Values estimated by a neural network for possibly hypothetical materials (not first-principles results)

According to ML-r2SCAN+rVV10, LiHfSbS4 (Imma) (at 300 K) has a κ$_{L}$ along c of 2.17 W/(m K).
According to ML-r2SCAN+rVV10, triclinic Sc$_{2}$InGe$_{3}$Se$_{3}$S$_{7}$ (P1, #1) (for T = 300 K) has a κ$_{L}$ along c of 1.11 W/(m K).
According to ML-r2SCAN, orthorhombic Sr$_{2}$YAlS$_{5}$ (Cmc2$_{1}$, #36) (for T = 300 K) has a κ$_{L}$ along c of 1.56 W/(m K).
According to ML-r2SCAN+U, orthorhombic TaCdO$_{4}$ (Pmn2$_{1}$, #31) (for T = 300 K) has a κ$_{L}$ along c of 2.85 W/(m K).
According to ML-r2SCAN, Ta2Pt2AuAs (I-42d) (at 300 K) has a κ$_{L}$ along c of 10.2 W/(m K).
According to ML-r2SCAN, orthorhombic HfSn$_{3}$O$_{8}$ (Pmma, #51) (for T = 300 K) has a κ$_{L}$ along c of 27.0 W/(m K).
According to ML-r2SCAN, monoclinic Ag$_{2}$GeS$_{3}$ (Cc, #9) (for T = 300 K) has a κ$_{L}$ along c of 0.41 W/(m K).
At the ML-r2SCAN level, monoclinic Li$_{3}$PaSe$_{4}$ (P2/c, #13) (for T = 300 K) shows a κ$_{L}$ along c of 1.37 W/(m K).
At the ML-r2SCAN+U level, rhombohedral NiAl$_{3}$O$_{6}$ (R3, #146) (for T = 300 K) shows a κ$_{L}$ along c of 20.2 W/(m K).
At the ML-r2SCAN level, tP4-B$_{2}$CO (for T = 300 K) shows a κ$_{L}$ along c of 142 W/(m K).
At the ML-r2SCAN level, rhombohedral Ba$_{2}$LaPO$_{6}$ (R-3, #148) (for T = 300 K) shows a κ$_{L}$ along c of 2.09 W/(m K).
At the ML-r2SCAN+U level, KCeCoF6 (P-31c) (at 300 K) shows a κ$_{L}$ along c of 1.11 W/(m K).